Estimates from a network trained on simulations for real and hypothetical materials.

monoclinic Ta4MoS10 in Cm | ML-r2SCAN meta-GGA | reflectivity at 650 nm: 26.2 %
Pd2Ga3 in P4/m | ML-r2SCAN meta-GGA | reflectivity at 650 nm: 59.8 %
NaCl-type PaAs | ML-r2SCAN meta-GGA | reflectivity at 650 nm: 30.4 %
orthorhombic TiFeCoLa in Pmmm | ML-r2SCAN meta-GGA | reflectivity at 650 nm: 56.2 %